Properties predicted by machine learning (not calculations).

ML-DFT-r2SCAN predicts that TiScSbO₆ [P4₂nm] has a G-modulus of 104 GPa.

ML-DFT-r2SCAN predicts that Cu₄RuLa [P6̄m2] has a G-modulus of 44.0 GPa.

ML-DFT-r2SCAN gives Al₄Cu₂Rh₃ [I4/mmm] a G-modulus of 87 GPa.

ML-DFT-r2SCAN predicts that Al₃Ta₄Y₈Ge₃C₆ [C2/c] has a G-modulus of 81 GPa.